# Predictions of a model fitted to DFT for possibly hypothetical materials (not first-principles results)

1. VMo/a-Al2O3: ML-r²SCAN (remark: a learned potential made the glass; this method failed a lab check) effective work function 3.9 eV
2. Ga3AlN4 (Pm), Mg replacing Al: an ML model of the study of a defect (r²SCAN, against HSE06's band edges) (remark: further charges may be stable) defect's formation energy in mid-gap, under the growth that favours it 0.7 eV
3. Y3Mg3Ir2Pt (P-3m1): ML-r²SCAN bulk modulus 96 GPa
4. Mo4AlSi3 (I4/mcm), (211) surface plane: ML-r²SCAN work function 4.5 eV
5. SrCaVF6 (P-31c): ML-r²SCAN+U mean electron effective mass 0.6 electron masses
6. Si3Ge–a-Pr0.8Hf0.2O1.6 interface: ML-r²SCAN with hybrid band edges (remark: a learned potential made the glass; this method failed a lab check; 4f levels left out) electron barrier 2.0 eV
7. orthorhombic Na2PtO2(011)/cubic RbCaF3(100) interface: ML-r²SCAN+rVV10 (remark: this method failed a lab check) work of separation 1.0 J/m²
8. Nb2OF8 (P2/c), (11-1) surface plane: ML-r²SCAN+rVV10 surface energy 0.2 J/m²
9. TiPtCuAu (I-4m2), (100) surface plane: ML-r²SCAN work function 4.6 eV
10. Ca2HoAsO6 (P21/c): ML-r²SCANh (remark: 4f levels left out) estimated band gap 5.7 eV
11. Ag2CdSiTe2S2 (P-1): ML-HSE electronic permittivity 6.8
12. a-SiLaScOxNy (Si:La:Sc = 76:18:6, O:N = 66:34): ML-r²SCAN (remark: a learned potential made the glass) estimated gap with tail states 3.3 eV
13. Ca6Ni7Al16 (Fm-3m): ML-r²SCAN formation energy -0.5 eV per atom
14. Ru(11-20)–1L InSe interface: ML-r²SCAN+rVV10 unrelaxed work of separation 4.3 J/m²
15. TaPd3 contact on BeTe(001): ML-r²SCAN with HSE06 band edges (remark: this method failed a lab check) electron barrier 2.0 eV
16. LaSi/a-Al2O3: ML-r²SCAN (remark: a learned potential made the glass) unrelaxed work of separation 2.4 J/m²
17. Ca3Na4Si6 (P-3m1), (10-13) surface plane: ML-r²SCAN surface energy 0.5 J/m²
18. TaS5 (P21/m): ML-r²SCAN+rVV10 plasma frequency 2.8 eV
19. Sr3MgO4 (P21/c), (021) surface plane: ML-r²SCAN ionization potential 3.6 eV
20. crystalline Mo3Mg on amorphous ZrO2: ML-r²SCAN (remark: a learned potential made the glass; this method failed a lab check) effective work function 3.8 eV
21. a-YAlSiOxNy (Y:Al:Si = 38:37:25, O:N = 80:20): ML-HSE (remark: a learned potential made the glass) estimated gap with tail states 4.4 eV
22. Zr4CuGa (P4/mcc): ML-r²SCAN bulk modulus 112 GPa
23. TaAlSi (Cmcm), (101) surface plane: ML-r²SCAN surface energy 1.8 J/m²
24. YGa6 contact on AlN(0001): ML-r²SCAN with HSE06 band edges (remark: this method failed a lab check) electron barrier 2.2 eV
25. cubic RbCaF3(110)/cubic GaAs(111)A interface, coincidence cell 2: ML-r²SCAN+rVV10 with HSE06 band edges valence offset (film less substrate) -6.0 eV
26. a-Si0.61Al0.28Ti0.11O1.86: ML-HSE (remark: a learned potential made the glass) estimated gap with tail states 4.5 eV
27. a-Ge0.51Si0.28Hf0.21O2: ML-r²SCAN+rVV10 (remark: a learned potential made the glass) formation energy -2.4 eV/atom
28. Te3SeN8 (P-3m1), N and Se on each other's sites, charge: 0: ML-r²SCAN+rVV10 energy to exchange two nearby atoms 2.3 eV
29. C4H3AgN2O (P21/c): ML-r²SCAN+rVV10 mean electron effective mass 3 electron masses
30. K3SbO (P3m1), (11-20) surface, from the bulk band edges: ML-HSE ionization potential 2.3 eV
31. AlSr/a-HfO2, with 2 O/nm² at the interface: ML-r²SCAN (remark: a learned potential made the glass) unrelaxed work of separation 2.5 J/m²
32. IrO2(110)–1L BiOI interface: ML-r²SCAN+rVV10 with HSE06 band edges (remark: this method failed a lab check) electron barrier 0.0 eV